Rough figures, taken from calculations and perturbed at random

crystal; space group; system; method; remark; result
GeO2; P42/mnm; Co migration by the interstitial mechanism, rutile, charge +2, unpaired electrons: 1; approximate r2SCAN; "By the program's test, r2SCAN's top is a crossing of two electronic states, and not a smooth saddle; If the spin changes on the way, to 3 unpaired electrons, the barrier in r2SCAN could be as low as 0.66 eV; If the spin changes on the way, to 3 unpaired electrons, the barrier in HSE06 could be as low as 0.41 eV"; hopping barrier for long-range diffusion (along [0 0 1]) 1.31 eV
TiO2; -; interstitial Cr atoms carrying total charge +3, anatase, unpaired electrons: 3; approximate HSE06; -; migration barrier (in all three dimensions) 1.44 eV
bixbyite In2O3; -; -2 state of Sn_In with a neighbouring V_In; approximate r2SCAN; -; rate-limiting migration barrier (in all three dimensions) 2.74 eV
monoclinic HfO2; -; interstitial P atoms in the +5 charge state; approximate r2SCAN; -; migration barrier (within the (1 0 0) plane) 2.07 eV
Y2O3; -; -1 state of vacancy-assisted N on O sites (with V_O), bixbyite; approximate HSE06; At the highest saddle the closed shell isn't the lowest electronic state; rate-limiting migration barrier (in all three dimensions) 2.46 eV